rhombohedral CdCl<sub>2</sub> (0001)/cubic PbTe (100) interface | ML-r2SCAN+rVV10 (remark: this method failed a lab check) | work of separation: 0.21 J/m²